Formula; Symmetry; Case; Functional; Result
Cs2AgHg3As3O12; R3; temperature: 300 K; ML-r2SCAN; phonon thermal conductivity of the isotopically pure crystal 0.58 W/(m K)
Sc2TeO6 (scandium tellurate); P4_2/mnm; temperature: 300 K; ML-r2SCAN; phonon thermal conductivity of the isotopically pure crystal 17.6 W/(m K)
F3BiN; P63/mmc; at 300 K; ML-r²SCAN+rVV10; phonon thermal conductivity of the isotopically pure crystal 1.43 W/(m K)
Na2SiO3 (sodium metasilicate); Cmc2_1; -; ML-r2SCAN; r2SCAN-BTE orientationally averaged lattice thermal conductivity at 300 K in the isotopically pure limit 5.6 W/(m K)
lanthanum yttrium selenide (La3YSe6); R-3; -; ML-r²SCAN+rVV10; r2SCAN-BTE orientationally averaged lattice thermal conductivity at 300 K in the isotopically pure limit 2.27 W/(m K)
barium lanthanum copper telluride (BaLaCuTe3); P2_1/m; -; ML-r²SCAN+rVV10; r2SCAN-BTE orientationally averaged lattice thermal conductivity at 300 K in the isotopically pure limit 1.39 W/(m K)
Pr3ReBi4B6O23; Ima2; -; ML-r2SCAN; r2SCAN-BTE orientationally averaged lattice thermal conductivity at 300 K in the isotopically pure limit 1.18 W/(m K)
Cu4CdZnSi2S8; P6_3/mmc; temperature: 300; ML-r2SCAN; r2SCAN-BTE orientationally averaged lattice thermal conductivity at 300 K in the isotopically pure limit 2.87 W/(m K)
Bi2Sn3Se6; R-3m; at 300 K; ML-r²SCAN+rVV10; phonon thermal conductivity of the isotopically pure crystal 1.09 W/(m K)
Cd2Sn2AsP3; C2; -; ML-r2SCAN; r2SCAN-BTE orientationally averaged lattice thermal conductivity at 300 K in the isotopically pure limit 13.1 W/(m K)
neodymium niobium oxide (NdNb7O19); P1; temperature: 300; ML-r2SCAN; r2SCAN-BTE orientationally averaged lattice thermal conductivity at 300 K in the isotopically pure limit 2.38 W/(m K)
sodium actinium selenide (NaAcSe2); R-3m; temperature: 300 K; ML-r²SCAN+rVV10; phonon thermal conductivity of the isotopically pure crystal 2.17 W/(m K)